Estimated by a model fitted to DFT

bixbyite In2O3, Al on In's site next to Te on O's site by ML-predicted HSE06 (remark: shallow levels aren't counted) -> ε(+6/+4) above the valence band maximum 0.6 eV
beta-Si3N4 (P63/m), complex of Ti at a site normally held by Si and In occupying one Si site at nearest-neighbour separation by surrogate HSE06 (remark: shallow levels aren't counted) -> transition level above valence band (-2/-3) 5.77 eV
4H-SiC, Al on Si's site next to Na on C's site by ML-estimated HSE06 (remark: shallow levels aren't counted) -> 0/-1 level relative to the VBM 1.78 eV
monoclinic ZrO2 (P21/c), nearest-neighbor pair of Ti on the Zr site and a Sn_Zr substitution by ML-predicted HSE06 (remark: shallow levels aren't counted) -> +2/+1 thermodynamic level (from VBM) 0.19 eV
α-Al2O3, W on Al's site next to Zn on Al's site by ML-HSE06 (remark: shallow levels aren't counted) -> +1/0 ionization level above the VBM 3.89 eV
ferroelectric orthorhombic hafnium oxide, Mg atom occupying a Hf lattice site adjacent to the vanadium interstitial by ML-HSE06 (remark: shallow levels aren't counted) -> ε(5-/4-) − E_v 6.06 eV
wurtzite AlN, defect pair of vanadium in an interstitial position and Be on the Al site by ML-DFT-HSE06 (remark: shallow levels aren't counted) -> donor level (+/0) above Ev 3.38 eV
zinc-blende InP (F-43m), complex of the Sb_In substitutional defect and the P_In substitutional defect at nearest-neighbour separation by surrogate HSE06 (remark: shallow levels aren't counted) -> thermodynamic charge transition level (+4/+3) from the valence band 0.15 eV
C (Fd-3m), V_C-Cl_i pair by estimated HSE06 (remark: shallow levels aren't counted) -> +1/0 level relative to the VBM 0.92 eV
cubic BN, Na atom occupying a B site beside a Mg_B substitution by ML-HSE06 (remark: shallow levels aren't counted) -> thermodynamic charge transition level (+1/0) from the valence band 0.4 eV
wurtzite GaN, nearest-neighbor pair of a Ga vacancy and substitutional Nb on the Ga sublattice by ML-HSE06 (remark: shallow levels aren't counted) -> E(-1/-2) − E_VBM 3.12 eV
silicon, complex of P substituting for Si and one Cu atom in an interstitial position at nearest-neighbour separation by ML-HSE06 (remark: shallow levels aren't counted) -> +1/0 level relative to the VBM 0.74 eV
rhombohedral LaAlO3, Mo_La substitution next to an extra, interstitial manganese atom by ML-estimated HSE06 (remark: shallow levels aren't counted) -> thermodynamic charge transition level (+2/+1) from the valence band 3.08 eV
HfZrO4 (Pc), single As atom replacing Zr immediately neighbouring Si at a site normally held by Zr, an ordered alloy by estimated HSE06 (remark: shallow levels aren't counted) -> ε(-1/-3) referenced to the valence band edge 4.71 eV
α-quartz SiO2, interstitial Li with substitutional C on the Si site as its nearest neighbour by ML-estimated HSE06 (remark: shallow levels aren't counted) -> transition level above valence band (-1/-2) 7.55 eV
β-Ga2O3, C at an interstitial site and the Fe-on-Ga substitution on neighbouring sites by surrogate HSE06 (remark: shallow levels aren't counted) -> transition level above valence band (+1/0) 3.18 eV